Calculated results with some random noise added

Q: What does approximate r2SCAN give for migration of interstitial Mn in La2O3 (P-3m1) (hexagonal, charge +2, unpaired electrons: 5) (remark: The lowest form's or the saddle's largest moves, in the smaller cell and then in HSE06, add up to over 0.8 Å, so HSE06's value is less sure)?
A: The migration barrier (within the (0 0 1) plane) is 0.99 eV.

Q: What does approximate r2SCAN give for the Zr_Ti–V_Ti complex in hcp Ti?
A: The rate-limiting migration barrier (in all three dimensions) is 0.8 eV.

Q: What does approximate r2SCAN give for the interstitial Au atom in charge state -1 in α-Al2O3 (remark: In r2SCAN a form with the displaced host atom further from the guest, or the host further rearranged, lies up to 0.1 eV below the lowest compact form)?
A: The hopping barrier for long-range diffusion (in all three dimensions) is 1.4 eV.

Task: estimate the approximate r2SCAN result for interstitial Al in charge state +3 in MgO (rock-salt).
Answer: long-range migration barrier (in all three dimensions) 1.07 eV

Task: estimate the approximate r2SCAN result for the +2 state of O on the N site paired with a N vacancy in Si3N4 (P63/m) (β-phase) (remark: At the highest saddle the closed shell isn't the lowest electronic state).
Answer: hopping barrier for long-range diffusion (along [0 0 1]) 5.36 eV

Task: estimate the approximate r2SCAN result for Sn_Hf + V_Hf complex carrying total charge -4 in polar orthorhombic HfO2 (remark: The r2SCAN search in the smaller supercell gave a path whose top lies 0.5 eV above this path's highest saddle in that same cell; The r2SCAN search in 96 sites also met a path whose top is at only about 2.2 eV).
Answer: migration energy (along [0 0 1]) 2.22 eV

Task: estimate the approximate r2SCAN result for Br atom at an interstitial site, q = -1 in GaN (wurtzite).
Answer: migration energy (in all three dimensions) 1.56 eV

Task: estimate the approximate HSE06 result for interstitial K carrying total charge +1 in GeO2 (rutile).
Answer: hopping barrier for long-range diffusion (along [0 0 1]) 0.23 eV

Q: What does approximate r2SCAN give for the W interstitial carrying total charge +2 in Cu2O (Pn-3m) (cuprite) (remark: At the lowest form or the saddle a carrier is only weakly bound, and spreads over much of the supercell; The lowest form's or the saddle's largest moves, in the smaller cell and then in HSE06, add up to over 0.8 Å, so HSE06's value is less sure)?
A: The hopping barrier for long-range diffusion (in all three dimensions) is 1.37 eV.

Task: estimate the approximate r2SCAN result for the Y_Sn–V_Sn complex in the -5 charge state in SnO2 (P42/mnm) (rutile) (remark: r2SCAN's barrier changed by -0.40 eV from the smaller supercell to the larger, so it may not be converged in the cell's size; The guest and the vacancy have formal charges of one sign, so they may repel, and be kept together only by the definition).
Answer: kinetic barrier to long-range diffusion (in all three dimensions) 2.72 eV

Task: estimate the approximate r2SCAN result for Ge_i in the +4 charge state in TiO2 (I41/amd) (anatase).
Answer: energy barrier for diffusion (excluding formation) (in all three dimensions) 1.6 eV

Task: estimate the approximate HSE06 result for mobile interstitial Zn in the 0 charge state in 4H-SiC.
Answer: migration barrier (within the (0 0 1) plane) 1.17 eV